Q: What does ML-HSE06 with spin–orbit coupling give for the Si0.15625Ge0.84375/Ge heterojunction, pseudomorphic on GaAs(110) (remark: this method failed a lab check)?
A: The CBO (Ge − Si0.15625Ge0.84375) is 0.01 eV.

Q: What does ML-r2SCAN on a learned potential's paths give for diffusion of interstitial platinum in La2NiPt10 [I4/mmm, tetragonal] (path: the easiest)?
A: The Em is 1.09 eV.

Task: estimate the ML-r2SCAN result for melt-quenched amorphous Si25.2Zr7.8B2.5O54.2N10.3 (remark: a learned potential made the glass).
Answer: low-frequency dielectric constant 6.85

Q: What does ML-HSE06 give for LaNb7O19 [I41] (remark: without LO-TO splitting)?
A: The highest Γ-point phonon frequency is 970 1/cm.